Learned estimates of DFT results for known or invented materials (not calculations):

| Formula | Functional | Remark | Young–Dupré contact angle [deg] |
|---|---|---|---|
| film of Bi(0001) on YF3(111) | ML-r2SCAN+rVV10 | this method failed a lab check | 96 |